Estimates, from a fitted model

# ML-estimated bandgap [eV]; ML-estimated enthalpy of formation [eV per atom]; ML-estimated highest Γ-point phonon frequency [cm⁻¹]
Cu0.68Ag0.3CrSe0.08Te1.92 | 0.21 -0.32 254
Ni2S4Si | 1.49 -0.63 533
Ba3Ni2Rb3Se11Tm3 | 1.35 -1.72 231
AgNa3Se2 | 2.41 -0.99 218
Ni0.4O0.6H4C2Cl8 | 3.42 -0.57 2332
Mg0.91Hg0.09Te | 2.53 -0.97 288
Li2O11Sb4 | 3.92 -1.76 843
Y3CuSnSe7 | 1.62 -1.47 261
Tl2In6Ag6Sn3Se19 | 1.32 -0.45 238
SrTe4Y2 (Pnma) | 1.57 -1.73 179
CsAgSe (Pmmn) | 1.83 -0.83 169
BiSCl0.92I0.08 | 1.84 -0.67 312
BrF (bromine monofluoride) | 2.71 -0.58 485
AsO41Sb24 | 3.37 -1.47 788
EuLiSe4Zr | 1.16 -1.68 290
BeSb2Si | 1.17 -0.01 510